Estimates for ideal, clean interfaces

Within ML-r2SCAN+rVV10, a tetragonal CoGa3(100)/cubic cobalt monosilicide (100) junction is found to have a work per unit area to separate the interface into two free surfaces of 2.73 J m-2. Within ML-r2SCAN+rVV10, a rhombohedral barium hexafluoronickelate(IV) (10-10)/tetragonal copper aluminum ditelluride (110) junction is found to have a work per unit area to separate the interface into two free surfaces of 0.79 J m-2. a hexagonal palladium monotelluride (10-10)/cubic Ta3Al2C(110) junction was studied in ML-r2SCAN+rVV10, where its work per unit area to separate the interface into two free surfaces equals 2.88 J m-2. Within ML-r2SCAN+rVV10, a cubic Co2MnAl(111)/monoclinic niobium triselenide (10-1) junction is found to have a work per unit area to separate the interface into two free surfaces of 2.05 J m-2. Within ML-r2SCAN+rVV10, Fm-3m ZrB12(100) on Fm-3m Cs2PbCl6(100) (remark: this method failed a lab check: work of separation) is found to have a work per unit area to separate the interface into two free surfaces of 0.55 J m-2. Cu3Au(111) on NiSi(011) (MnP structure) was studied in ML-r2SCAN+rVV10 (remark: this method has passed no lab check, and failed one on pairs that react), where its reversible work per unit area to separate the interface into two free surfaces equals 2.8 J m-2. Pa-3 MgSe2(100) on Pnnm CaCl2(010) was studied in ML-r2SCAN+rVV10, where its work per unit area to separate the interface into two free surfaces equals 0.39 J m-2. Within ML-r2SCAN+rVV10, P63/mmc Pt2B(0001) on P-6m2 ZrTe(10-10) is found to have a work per unit area to separate the interface into two free surfaces of 1.53 J m-2. Within ML-r2SCAN+rVV10, a tetragonal CoPt(001)/orthorhombic Cr3C(010) junction is found to have a work per unit area to separate the interface into two free surfaces of 6.03 J m-2. P63/mmc Ti(0001) on Fm-3m LaS(100) was studied in ML-r2SCAN+rVV10, where its work per unit area to separate the interface into two free surfaces equals 1.99 J m-2. Within ML-r2SCAN+rVV10, a cubic scandium trialuminide (110)/cubic cesium bromide (110) junction (remark: this method failed a lab check: work of separation) is found to have a work per unit area to separate the interface into two free surfaces of 0.77 J m-2. a monoclinic tantalum ditelluride (20-1)/hexagonal molybdenum phosphide (10-10) junction was studied in ML-r2SCAN+rVV10, where its work per unit area to separate the interface into two free surfaces equals 0.59 J m-2. R-3c InF3(0001) on Cmcm Ca3VN3(010) was studied in ML-r2SCAN+rVV10, where its work per unit area to separate the interface into two free surfaces equals 1.95 J m-2. Within ML-r2SCAN+rVV10, an orthorhombic chromium sulfide bromide (001)/cubic barium zirconate (110) junction is found to have a work per unit area to separate the interface into two free surfaces of 0.3 J m-2. Within ML-r2SCAN+rVV10, a tetragonal FeNi(001)/orthorhombic strontium carbonate (101) junction (remark: this method failed a lab check: work of separation) is found to have a work per unit area to separate the interface into two free surfaces of 0.54 J m-2. Within ML-r2SCAN+rVV10, the interface between AgMg(110) and molybdenum dioxide (100) (remark: this method has passed no lab check, and failed one on pairs that react) is found to have a reversible work per unit area to separate the interface into two free surfaces of 1.75 J m-2.